# Learned estimates of DFT results for materials that may not exist

ML-r2SCAN meta-GGA gives Eu2Mn5Sb4Xe5F44 (space group P21) an electron mass (along c) of 19.1 m_e. ML-r2SCAN meta-GGA gives Ga6Ni8Ru2Sc5Y3 (space group P4/mmm) a highest plasma frequency of 3.42 eV. ML-r2SCAN meta-GGA predicts that Cu6O16PdRu4 (space group Pmc21) has a Debye temperature of the mean phonon frequency of 687 K. ML-r2SCAN meta-GGA predicts that Ga2O3Zr (space group P21/m) has a permittivity at 633 nm (ε2) of 8.6.